orthorhombic La2ZnB2O7 (space group Pba2, orthorhombic) | ML-r2SCAN (remark: without LO-TO splitting) | maximum zone-center phonon frequency (no LO-TO splitting) 1287 1/cm
hexagonal Fe14CoNi (space group P-6m2, hexagonal) | ML-r2SCAN (remark: without LO-TO splitting) | maximum zone-center phonon frequency (no LO-TO splitting) 303 1/cm